Machine-learning estimates, not calculations

[estimated r2SCAN+rVV10] DyH₂ (110)/ZnTiO₃ (0001) junction (remark: this method failed a lab check: work of separation): ideal work of separation = 1.76 J m⁻²
[estimated r2SCAN+rVV10] P3121 BaZnO2(01-12) on Ima2 Ba2In2O5(100): ideal work of separation = 2.11 J m⁻²